Surrogate-model predictions

crystal  theory  remark  ideal work of separation [J m⁻²]
P6/mmm YCo5(0001) on Fddd InOF(100)  ML-predicted r2SCAN+rVV10  this method failed a lab check: work of separation  2.4
Al (100)/Sr2Ge (001) interface  ML-predicted r2SCAN+rVV10  this method failed a lab check: work of separation  1.2
NbSb2 (10-1)/V3Sb (110) interface  ML-predicted r2SCAN+rVV10  -  3.6
Sn (100)/NiTe2 (0001) interface  ML-predicted r2SCAN+rVV10  -  0.7
Pt2Ge (10-10)/MgI2 (0001) interface  ML-predicted r2SCAN+rVV10  this method failed a lab check: work of separation  0.4
LaMg3 (111)/trigonal La2O3 (0001) interface  ML-predicted r2SCAN+rVV10  this method failed a lab check: work of separation  1
PdSb2 (111)/Ti3O (0001) interface  ML-predicted r2SCAN+rVV10  -  3.4
NbRu (111)/Os (0001) interface  ML-predicted r2SCAN+rVV10  -  5.1
Ta3B2 (100)/MgAu (110) interface  ML-predicted r2SCAN+rVV10  -  2.7
Pm-3m LaMg(110) on Pmc21 AlInN2(100) [wurtzite (11-20)]  ML-predicted r2SCAN+rVV10  this method failed a lab check: work of separation  2.6
P63/mmc PdTe(10-10) on R-3m HgIn(01-12)  ML-predicted r2SCAN+rVV10  -  1.1
cubic GaN (111)A/cubic HfO2 (111) interface  ML-predicted r2SCAN+rVV10  -  1.9